These calculated values have been blurred a little, so none is exact.

For reference, the approximate dielectric-dependent hybrid+SOC hole barrier from the first layer into the second for the junction between KSbO₃ and BiAlO₃, strained to LSAT (001) is -1.2 eV.
Approximate dielectric-dependent hybrid+SOC predicts the hole barrier from the first layer into the second for the junction between CaZrO₃ and LaₓY₁₋ₓInO₃ (x = 0.5), strained to La₀.₅Y₀.₅InO₃ (001) to be about -0.71 eV.
This section concerns Al0.375Ga0.625As0.875Sb0.125/Al0.1875Ga0.8125As on GaAs(001), whose hole barrier from the first layer into the second in approximate HSE06+SOC is about 0.2 eV.
Property: hole barrier from the first layer into the second; system: CdSe0.1875Te0.8125/MgTe on CdSe0.0625Te0.9375(001); approximate HSE06+SOC value: about 0.5 eV.
The hole barrier from the first layer into the second for Cd0.75Mg0.25S0.9375Te0.0625/Hg0.6875Mg0.3125S0.6875Se0.3125 on InP(001), according to approximate HSE06+SOC, is -0.5 eV.
At the approximate dielectric-dependent hybrid+SOC level, the hole barrier from the first layer into the second for the junction between β-(AlₓGa₁₋ₓ)₂O₃ (x = 0.125) and β-(AlₓGa₁₋ₓ)₂O₃ (x = 0.75), strained to β-AlGaO₃ (−201) (remark: this method failed a lab check: barrier for holes) is about 0.35 eV.
For the junction between CdSe and ZnTe, strained to ZnTe (001), the hole barrier from the first layer into the second expected from approximate HSE06+SOC is about -0.97 eV.
Approximate HSE06+SOC predicts the hole barrier from the first layer into the second for the junction between ZnS₀.₁₈₇₅Se₀.₃₁₂₅Te₀.₅ and Al₀.₃₇₅Ga₀.₆₂₅As₀.₃₇₅Sb₀.₆₂₅, strained to InAs₀.₃₁₂₅P₀.₆₈₇₅ (110) to be -0.46 eV.
Density functional theory with approximate HSE06+SOC puts the hole barrier from the first layer into the second for the junction between Ge₁₋ₓSnₓ (x = 0.125) and GaAs, strained to AlAs₀.₈₁₂₅Sb₀.₁₈₇₅ (110) at about 0.80 eV.
